These notes report only estimates from a machine-learned model of what the named methods would give, not calculations or measurements. Some random noise has been added.

The relaxed adhesion energy (work per area to split the interface, minimized over which surface keeps the impurity) obtained with ML-estimated DFT (r2SCAN) for the TiN(001)/TiO2(100) (rutile type) boundary decorated with 13.6 atoms/nm² of silicon (remark: not checked against measurements) is 0.5 J m⁻².
In the case of Sb(0001) in contact with Al2O3(0001) (corundum type) across an interface containing 9.5 atoms of fluorine per square nanometre (remark: this method failed a lab check: a work of adhesion's change between two substrates), the work of adhesion (energy per area to part the interface into relaxed surfaces, leaving the impurity where the energy is lower) from ML-estimated r2SCAN+rVV10 is 1.08 J m⁻².
According to ML-estimated DFT (r2SCAN), the interface segregation energy (referenced to the dopant inside the semiconductor, negative if the best interface site attracts it) for substitutional antimony on the Si site at the boundary between Si(100) and a film of SiO1.22N0.52 (remark: an idealized interface; a learned potential made the glass) equals about -0.57 eV.
The segregation energy (best interface site versus semiconductor bulk, negative values favour pile-up) that ML-estimated DFT (r2SCAN) assigns to one boron atom in place of a host Si atom at the interface of RhSi (FeSi type) on Si(110) (remark: an idealized interface) is -0.4 eV.
Question: For the interface between Cd(0001) and matlockite-structured LaOBr(001) containing manganese at an areal density of 4.7 nm^-2 (remark: this method failed a lab check: a work of adhesion's change between two substrates), what is the interfacial work of separation (both surfaces relaxed, impurity retained by the one that binds it more strongly) in ML-estimated r2SCAN+rVV10? Answer: 0.4 J m⁻².
Property: bulk-to-interface segregation energy; system: palladium at an interstitial site sitting between the Y0.9Hf0.1O1.55 film and the SiGe3(001) surface (remark: an idealized interface; a learned potential made the glass); ML-estimated DFT (r2SCAN) value: -0.81 eV.
The entry for a layer of Au(001) on a substrate of scheelite-structured CaWO4(001) with oxygen at a dose of 1.3e15 cm^-2 sandwiched between them (remark: not checked against measurements) records the ML-estimated DFT (r2SCAN) interfacial work of separation as about 0.04 J m⁻².
The predicted work of adhesion (energy per area to part the interface into relaxed surfaces, leaving the impurity where the energy is lower) for Ta(110) on rhombohedral trifluoride-structured AlF3(10-10) with phosphorus at a dose of 5.0e14 cm^-2 between them (remark: not checked against measurements), using ML-estimated DFT (r2SCAN), is 0.1 J m⁻².
The segregation energy (final minus initial energy as the dopant leaves the semiconductor interior for the best interface site) obtained with ML-estimated DFT (r2SCAN) for an interface between Nb3Ge (A15) and Si(100) containing one ruthenium atom in an interstitial position (remark: an idealized interface) is -2.8 eV.
ML-estimated hybrid DFT (HSE06) predicts the interstitial trapping energy (energy before capture minus energy after, neutral charge states throughout) for a single gold interstitial held at a single SbV defect in germanium (Ge) to be 3.9 eV.
With ML-estimated hybrid DFT (HSE06), the binding energy (positive if they attract) (between neutral defects) for a defect pair of an interstitial chlorine atom and a bromine-on-oxygen substitution in wurtzite zinc monoxide (P6_3mc) is about 1.70 eV.
